ML-r2SCAN with HSE06 band edges predicts that AuSb2 on top of Si(100) (remark: this method failed a lab check) has an n-type Schottky barrier of 0.58 eV. ML-HSE06 + SOC predicts that the In0.1875Ga0.8125As0.0625Sb0.9375–Ga0.125Al0.875Sb heterointerface (substrate: InAs(110)) (remark: this method failed a lab check) has an Ec(Al0.875Ga0.125Sb) - Ec(In0.1875Ga0.8125As0.0625Sb0.9375) of 0.47 eV. ML-DFT (PBEsol) gives the (111) surface of orthorhombic AlCu3Ca4 (space group Pmm2, #25) an E_vac − EF of 3.03 eV. ML-r2SCAN+rVV10 with HSE06 band edges gives an orthorhombic Zn2SnO4(100) [spinel (110)]/tetragonal BaTe2(112) junction an Ev(Zn2SnO4) - Ev(BaTe2) of -2.65 eV. ML-r2SCAN meta-GGA predicts that the (110) surface of monoclinic Rh2Ni3B2 (space group C2/m, #12) has a surface formation energy of 2.26 J m⁻². ML-r2SCAN with HSE06 band edges gives C on N's site in YN (space group Fm-3m) (remark: further charges may be stable) a (0/−) charge transition level above the VBM of 0.71 eV. ML-r2SCAN meta-GGA predicts that tetragonal CuMg2Ca (space group P-4m2, #115) has a modulus of elasticity in shear of 18.1 GPa. ML-r2SCAN+rVV10 gives a Sb(0001)/Zr-terminated CaZrO3(010) (orthorhombic perovskite type) stack (remark: this method failed a lab check) a work of interfacial separation per unit area of 0.43 J m⁻².